Neural-network predictions for real and hypothetical materials (not first-principles results):

[ML-vdW-DF3-opt2] InCuBaTe3 (space group Cmcm, #63): estimated band-gap energy = 0.00 eV